Machine-learning estimates, not calculations

We ran surrogate HSE06 on W on B's site next to a vacancy of B in zinc-blende BAs (remark: shallow levels aren't counted) and found that its 0/-1 level relative to the VBM is 1.26 eV.

When the gallium vacancy beside sodium in place of one gallium atom in crystalline InGaZnO4, with Ga and Zn ordered in rows is calculated with estimated HSE06 (remark: shallow levels aren't counted), the (-2/-4) level measured from the valence band maximum is 2.5 eV.

When the first-neighbour pair formed by a single Mg atom replacing Y and the O monovacancy in bixbyite Y2O3 is calculated with ML-predicted HSE06 (remark: shallow levels aren't counted), the (+1/0) level measured from the valence band maximum is 3.7 eV.

When the nearest-neighbour configuration of a single Fe interstitial and the P-on-Si substitution in diamond cubic Si is calculated with ML-predicted HSE06 (remark: shallow levels aren't counted), the transition level above valence band (+2/+1) is 0.28 eV.

We ran ML-HSE06 on the nearest-neighbour configuration of the Zn_Sr substitutional defect and Sc substituting for Sr in antiferrodistortive SrTiO3 (remark: shallow levels aren't counted) and found that its position of the +3/+2 level above the VBM is 0.34 eV.

When the 1NN complex of Li on the Si sublattice with one Cl atom in place of a host O atom in Si2N2O (space group Cmc21) is calculated with ML-predicted HSE06 (remark: shallow levels aren't counted), the transition level above valence band (-2/-4) is 6.44 eV.

We ran ML-estimated HSE06 on Ti at a Zr site beside Al in place of one Hf atom in HfZrO4 (space group Pc) (an ordered alloy) (remark: shallow levels aren't counted) and found that its transition level above valence band (+1/0) is 0.71 eV.

We ran estimated HSE06 on the 1NN complex of an extra Cr atom between lattice sites with a single Ga atom replacing Si in α-quartz SiO2 (remark: shallow levels aren't counted) and found that its thermodynamic charge transition level (+1/0) from the valence band is 3.9 eV.

When Na on La's site next to Sn on La's site in hexagonal La2O3 is calculated with surrogate HSE06 (remark: shallow levels aren't counted), the energy of the -1/-3 transition above the valence band top is 3.82 eV.

We ran estimated HSE06 on the C_W-V_W pair in 2H-WSe2 (remark: shallow levels aren't counted) and found that its transition level above valence band (-1/-2) is 0.82 eV.

We ran ML-HSE06 on In on Si's site next to P on C's site in 4H-SiC (space group P63mc) (remark: shallow levels aren't counted) and found that its transition level above valence band (+1/0) is 0.06 eV.

We ran estimated HSE06 on a Na_Mg substitution paired with interstitial manganese in rock-salt MgO (remark: shallow levels aren't counted) and found that its transition level above valence band (+1/0) is 3.6 eV.

When a complex of Mg at a site normally held by Hf and one W atom in place of a host Hf atom at nearest-neighbour separation in polar orthorhombic HfO2 (space group Pca21) is calculated with ML-HSE06 (remark: shallow levels aren't counted), the transition level above valence band (-6/-8) is 5.98 eV.

We ran estimated HSE06 on the As_O-Ca_In pair in bixbyite In2O3 (remark: shallow levels aren't counted) and found that its thermodynamic charge transition level (+4/+2) from the valence band is 1.58 eV.

We ran surrogate HSE06 on the W-on-Ga substitution and substitutional Ga on the As site side by side in zinc-blende GaAs (remark: shallow levels aren't counted) and found that its 0/-1 level, VBM-referenced is 0.93 eV.

When a complex of Si at an O site and an extra, interstitial H atom in β-Ga2O3 is calculated with ML-estimated HSE06 (remark: shallow levels aren't counted), the E(+3/+1) − E_VBM is 2.18 eV.

We ran ML-predicted HSE06 on scandium replacing an aluminum atom beside carbon on the oxygen site in α-Al2O3 (remark: shallow levels aren't counted) and found that its energy of the -1/-2 transition above the valence band top is 5.01 eV.

We ran ML-predicted HSE06 on interstitial Be next to interstitial H in C (space group Fd-3m) (remark: shallow levels aren't counted) and found that its +1/0 level, VBM-referenced is 2.42 eV.

We ran ML-predicted HSE06 on the P_Al-Al_i complex in wurtzite AlN (remark: shallow levels aren't counted) and found that its energy of the +3/+2 transition above the valence band top is 2.3 eV.

When Be on Hf's site next to K on Si's site in HfSiO4 (space group I41/amd) is calculated with ML-HSE06 (remark: shallow levels aren't counted), the transition level above valence band (-2/-3) is 2.44 eV.

When a single K interstitial paired with an interstitial H atom at nearest-neighbour distance in zinc-blende ZnTe is calculated with ML-predicted HSE06 (remark: shallow levels aren't counted), the +2/0 level, VBM-referenced is 0.74 eV.

We ran ML-HSE06 on Ag on Sn's site next to Li on Sn's site in rutile SnO2 (space group P42/mnm) (remark: shallow levels aren't counted) and found that its transition level above valence band (0/-1) is 1.07 eV.

We ran surrogate HSE06 on F in place of one O atom paired with Ni substituting for Zr in baddeleyite (ZrO2) (remark: shallow levels aren't counted) and found that its energy of the +1/0 transition above the valence band top is 1.27 eV.

When the nearest-neighbour pair of the Co interstitial and Li occupying one Zn site in wurtzite ZnO is calculated with ML-predicted HSE06 (remark: shallow levels aren't counted), the +1/0 charge-state transition energy above the VBM is 1.97 eV.